Output of a DFT surrogate for real and hypothetical materials (not simulated directly).

Within ML-DFT-r2SCAN, Sc$_5$MgCo$_4$ in #123 is found to have a Debye temperature T$_D$ of 432 K.